Machine-learning estimates, not calculations

wurtzite AlN (P63mc), Zn on Al's site next to Zn on Al's site | ML-estimated DFT-HSE06 | binding energy Eb for p-type limit, EF = Ev (energy cost of separating the pair): 0.06 eV
4H-silicon carbide (P6_3mc, #186), arsenic–sulfur complex (As_Si–S_C) | estimated DFT-HSE06 | binding energy Eb for neutral defects (energy cost of separating the pair): 1.05 eV